Please note that all values here are machine-learned estimates of the indicated method's results, not actual calculations or measurements. Some random noise has been added.

The defect-defect binding energy for SiGe, ordered as zinc blende (the real alloy is random) containing the In-on-Si substitution and substitutional Br on the Si site as nearest neighbours (remark: all defects neutral), according to estimated HSE06, is 1.37 eV.
Evaluating the neutral complex binding energy for the nearest-neighbour configuration of an extra W atom between lattice sites and an extra F atom between lattice sites in SiGe with estimated HSE06 gives 1.0 eV.
What does estimated HSE06 give for the pairwise binding energy of Nb at an interstitial site directly beside interstitial Zr in silicon (remark: all defects neutral)? 1.7 eV.
For the total binding energy (energy released on assembling the neutral cluster from isolated neutral defects) of a vacant site bordered by two Be and two B in substitutional positions in Ge (Fd-3m), estimated HSE06 yields 1.2 eV.
Turning to an extra B atom between lattice sites held at a vacant site bordered by four Bi in substitutional positions in germanium, the estimated HSE06 trapping energy (energy released when the neutral cluster binds one more neutral interstitial) amounts to about 1.6 eV.
In the estimated HSE06 description of the nearest-neighbour configuration of the Ru-on-Ge substitution and Y substituting for Si in SiGe, ordered as zinc blende (the real alloy is random), the neutral binding energy (referenced to the two isolated neutral defects, positive if pairing is favoured) is 1.7 eV.
In the estimated HSE06 description of the nearest-neighbour configuration of Hf on the Si sublattice and the Pd_i defect in silicon, the binding energy (drop in energy from two distant neutral defects to one neutral pair) is about 0.9 eV.
Next is the nearest-neighbour pair of Ga occupying one Si site and Ti on the Si sublattice in silicon, where estimated HSE06 puts the pair dissociation energy (energy needed to split the neutral pair into isolated neutral defects) at 0.3 eV.
Within estimated HSE06, the capture energy (drop in energy on adding one neutral interstitial to the neutral cluster) for a vacant site bordered by three Ge in substitutional positions in Si after capturing an interstitial Cu atom comes to 3.6 eV.
The estimated HSE06 data give the pair binding energy (neutral charge states, negative if unbound) for the C-on-Si substitution and one Cr atom in place of a host Ge atom on neighbouring sites in SiGe, ordered as zinc blende (the real alloy is random) as 1.19 eV.
Estimated interstitial trapping energy for a single O interstitial added to the B3V cluster in silicon (remark: all defects neutral) (estimated HSE06): 1.96 eV.
Method: estimated HSE06; property: pairing energy (isolated neutral defects minus neutral pair, positive if bound); structure: Ge containing the La-on-Ge substitution and interstitial Pt as nearest neighbours; value: 1.9 eV.
System: the nearest-neighbour configuration of interstitial O and one Mo atom in an interstitial position in Ge; functional: estimated HSE06; pair binding energy (energy of the isolated neutral defects minus that of the neutral pair): 0.3 eV.
